Approximate values from a learned model for possibly hypothetical materials (not first-principles results):

ML-r2SCAN run on Ti3Al3Pt in Ccce, orthorhombic finished: plasma frequency = 2.6 eV
ML-HSE06 run on Tl2SiO5 in Pnnm finished: electronic permittivity = 3.8
ML-r2SCAN run on Na3PaS4 in Cmmm, orthorhombic finished: mean electron mass = 10 electron masses
ML-r2SCAN run on RbMgScS3 in Cmcm, orthorhombic finished: electronic permittivity by r2SCAN = 4.5
ML-r2SCAN+rVV10 with HSE06 band edges run on CuGaSe2(101) [I-42d]/SrHfO3(010) [Pnma] heterointerface finished: valence offset (film less substrate) = 2.3 eV
ML-PBEsol run on dichromium carbide in Pbcn, orthorhombic, (101) slab finished: work function = 4.2 eV
ML-r2SCAN+rVV10 run on Tl2MgSnTe4 in P4/nbm, tetragonal finished: bulk modulus = 26 GPa
ML-r2SCAN run on orthorhombic perovskite LaTmO3 (remark: without LO-TO splitting) finished: top optical phonon = 638 cm⁻¹
ML-r2SCAN+rVV10 with HSE06 band edges run on barium zirconium sulfide in Pnma, orthorhombic, Cl atom occupying a S lattice site (Cl_S) (remark: further charges may be stable) finished: transition level above valence band (+1/0) = 1.8 eV
ML-r2SCAN on a learned potential's paths run on wurtz-stannite Ag2CdGeS4, Ag vacancy (V_Ag) diffusion, ion charge: 1, path: the easiest finished: migration barrier = 0.6 eV
an ML model of a learned potential run on a-Te73As23Sb4 finished: density = 5.7 g/cm³
ML-r2SCAN+rVV10 with HSE06 band edges run on ScSb3Se6 in R-3m, rhombohedral, Mg interstitial (Mg_i), optimal growth conditions for forming the defect (remark: further charges may be stable) finished: formation energy with Fermi level in mid gap = 1.3 eV